Estimates, from a fitted model

# ML-estimated Youngs modulus [gigapascals]; ML-estimated coefficient of thermal conductivity [W/(m K)]; ML-estimated volume per atom [Å³]; ML-estimated melting temperature [kelvins]
SmAl0.1575Ga0.8925Ge0.96 = 120 3.81 21.2 1447
Ga0.85Zr0.15N = 233 9.5 12.00 2136
Co2(MnSi)3 = 265 6.0 11.67 1595
Ti3Nb2Hf3N2 = 218 24.0 15.99 2083
Ti0.06Nb0.94C = 478 45.8 11.07 3517
Sr3Nb4C7 = 226 18.3 14.80 2372
LiH8ClO7C4 = 22.0 1.52 9.91 393
La0.18Pr0.82B6 = 276 73 10.19 2916